Q: What does ML-r²SCAN give for the (021) Cu2Lu2O9Sr4 surface (space group Fmmm)?
A: The γ_surf is 1.04 J m⁻².

Q: What does ML-r2SCAN+rVV10 with HSE06 band edges give for a CaF2(110)/GeZrO3(011) [Pbam] heterostructure?
A: The valence band offset (CaF2 relative to GeZrO3) is -4.08 eV.

Task: estimate the ML-r²SCAN result for the Nb impurity in Au at T = 650 K.
Answer: ΔG_seg at grain boundaries -0.19 eV

Task: estimate the ML-r²SCAN result for Ag4Cr2In5 (space group P2/m).
Answer: plasma energy 3.78 eV

Q: What does ML-r2SCAN+rVV10 with HSE06 band edges give for an Ag(100) contact to Cs2GeF6(111) (remark: this method failed a lab check)?
A: The n-type Schottky barrier height is 2.63 eV.

Task: estimate the ML-r²SCAN result for Cr4Mg2P2PtSe18 (space group P-3m1).
Answer: shear elastic modulus 16.2 GPa

Task: estimate the ML-r²SCAN result for Os2ScSi2 (space group I4/mmm).
Answer: estimated electronic band gap 0.00 eV

Task: estimate the ML-r²SCAN result for NbSi2 deposited on F-terminated diamond(110).
Answer: interfacial energy σ -2.59 J m⁻²

Q: What does ML-HSE06 with spin–orbit coupling give for the interface of MgxZn1−xO (x = 0.1875) with In0.25Al0.3125Ga0.4375N, strained to ZnO (10−10) (remark: this method failed a lab check)?
A: The conduction band offset (In0.25Al0.3125Ga0.4375N relative to Mg0.1875Zn0.8125O) is -0.18 eV.

Task: estimate the ML-r2SCAN+rVV10 result for amorphous 57Ta2O5–27Bi2O3–16Nb2O5 (mol%) (remark: a learned potential made the glass).
Answer: Young's modulus 74 GPa

Task: estimate the ML-r2SCAN+rVV10 result for a-Sb23Zr14Se49Te14 (remark: a learned potential made the glass).
Answer: mass density (ρ) 5.27 g cm⁻³

Q: What does ML-r2SCAN+rVV10 give for Mg3Te2HAuS2 (space group P-1)?
A: The ΔHf is -0.87 eV per atom.

Task: estimate the ML-HSE result for a nitrogen substitutional on selenium (N(Se)) in Ag2Ga2SSe3 (space group C2) (remark: further charges may be stable).
Answer: acceptor ionization energy (0/-1) 0.19 eV

Task: estimate the ML-r2SCAN with HSE06's shift result for amorphous S26Se74 (remark: a learned potential made the glass; this method failed a lab check).
Answer: estimated Tauc band gap 1.65 eV

Task: estimate the ML-r2SCAN+rVV10 result for HfB2(0001) grown on Yb(100) (remark: this method failed a lab check).
Answer: W_sep 4.19 J m⁻²

Task: estimate the ML-r2SCAN+rVV10 result for amorphous Al56Sr23Ta21 oxide (remark: a learned potential made the glass).
Answer: energy of formation -3.23 eV per atom